Neural-network predictions for real and hypothetical materials:

ML-r2SCAN+U run on Sr6Gd3Mn2Ge2O16 (R32) finished: transverse speed of sound = 2.93 km/s
ML-r2SCAN run on hexagonal Sr₃CuSb (P6₃/mmc) finished: ρ0λ product = 42.4 ×10⁻¹⁶ Ω m²